Estimates from a network trained on simulations (not simulated directly)

ML-DFT (r2SCAN) predicts that Er3O4I [P4/mmm] has a bulk modulus B0 of 67 GPa.
ML-DFT (r2SCAN) predicts that La2CoC4 [Amm2] has a bulk modulus B0 of 116 GPa.
ML-hybrid DFT (HSE06) predicts that Ra6Ge2NF [Fm-3m] has a predicted electronic band gap of 0.13 eV.
ML-r2SCAN+rVV10 with HSE06 band edges predicts that the zirconium nitride (100)–monolayer gallium selenide interface (remark: this method failed a lab check) has an n-type Schottky barrier of 0.47 eV.
ML-r2SCAN+rVV10 predicts that GeTeS glass (atomic ratio Ge:Te:S = 53:15:32) (remark: a learned potential made the glass) has a Young's modulus (Y) of 35.7 GPa.
ML-DFT (r2SCAN) predicts that the neutral point defect V_{Hg} in Zr3ZnHg2 [Cmmm] (Hg-rich) has a ΔEf of 2.13 eV.
ML-HSEsol gives LaInN2 [Pna2_1] a predicted electronic band gap of 2.31 eV.
ML-DFT (r2SCAN) gives Al2Zn8In2SbAs3Se8 [Pmma] an isotopically pure average lattice thermal conductivity at 300 K (r2SCAN, BTE) of 7.3 W/(m K).
ML-DFT (r2SCAN) gives the (0001) surface of Ta3Ga [P63/mmc] an E_surf of 2.30 J/m^2.
ML-DFT (LDA) predicts that a (10-11)-oriented surface of Zr3GaN2 [P6_3/mmc] has an E_surf of 2.03 J/m^2.
ML-r2SCAN with HSE06 band edges predicts that Re on Pt's site in BaLa2PtO5 [P4/mbm] (remark: further charges may be stable) has a (+/0) CTL above the VBM of 2.34 eV.
ML-DFT (r2SCAN) predicts that Li12Ca5Ag18Cl40 [C2/m] (remark: without LO-TO splitting) has a highest phonon wavenumber at q = 0 (without LO–TO splitting) of 357 cm^-1.
ML-r2SCAN+rVV10 with HSE06 band edges predicts that Fm-3m SrO(100) on Fd-3m MgSc2S4(110), fit 2 has a valence band step from MgSc2S4 to SrO of 0.35 eV.
ML-DFT (r2SCAN) predicts that a (210)-oriented surface of Ni3CdB [Pm-3m] has an E_surf of 1.88 J/m^2.
ML-r2SCAN on a learned potential's paths gives Ru vacancy diffusion in Ru [P6/mmm] (path: the easiest) a diffusion energy barrier of 1.97 eV.
ML-DFT (r2SCAN) gives Cr2Ti3Se7S [Cm] a bulk modulus B0 of 54 GPa.
ML-DFT (r2SCAN) gives a (01-11)-oriented surface of Be3YPt2 [P-3m1] an E_surf of 1.54 J/m^2.
ML-r2SCAN+rVV10 predicts that amorphous Te41Al32B27 oxide (remark: a learned potential made the glass) has a formation energy E_f of -2.05 eV per atom.
ML-DFT (r2SCAN) predicts that (Sm,Ag)Ox-inserted amorphous SiO2/HfO2 (inserted cations: 75% Sm, 25% Ag) (remark: a learned potential made the glass; this method failed a lab check; the HfO2 is largely crystalline) has a ΔVth of -0.740 V.
ML-r2SCAN+D3 predicts that GeSiS glass (atomic ratio Ge:Si:S = 38:7:55) (remark: a learned potential made the glass) has a predicted gap without tail states of 1.97 eV.
ML-r2SCAN+rVV10 with HSE06 band edges predicts that F-43m LuNiSb(100) on F-43m SiC(110) has a valence band step from SiC to LuNiSb of 1.56 eV.
ML-DFT (r2SCAN) predicts that La2CoRuGe2 [P-4m2] has a predicted electronic band gap of 0.00 eV.
ML-r2SCAN on a learned potential's paths predicts that Mo vacancy diffusion in bcc Mo (path: the easiest) has a diffusion energy barrier of 1.42 eV.
ML-DFT (r2SCAN) gives ZrIr2 on top of α-Ga2O3 (0001) a specific interfacial energy of -0.42 J/m^2.
ML-r2SCAN+rVV10 gives BaSrSiO4 [P-1] a predicted electronic band gap of 5.28 eV.
ML-DFT (r2SCAN) predicts that largely disordered Ca3Ni on amorphous ZrO2 (remark: a learned potential made the glass; this method failed a lab check) has an effective work function of 3.50 eV.
ML-DFT (r2SCAN) predicts that H2Co(CO3)2 [Fdd2] has a predicted electronic band gap of 1.97 eV.
ML-DFT (r2SCAN) gives the Be_Al–Al_Be double antisite in Be2AlCN [P3m1] (charge: 0) a formation energy of a pair of neighbouring anti-site defects of 0.73 eV.
ML-hybrid DFT (HSE06) predicts that NaCoP3O9 [R3] has a predicted electronic band gap of 5.09 eV.
ML-r2SCAN+rVV10 predicts that a film of cubic TmAu (111) on rhombohedral Bi2GeTe4 (0001) (remark: this method failed a lab check) has a W_sep of 2.00 J/m^2.
ML-r2SCAN+rVV10 gives C6H5NO5Se [P-1] a mh* of 5.9 m_0.
ML-r2SCAN+D3 predicts that amorphous Al32Ga11Se57 (remark: a learned potential made the glass) has a predicted gap without tail states of 2.43 eV.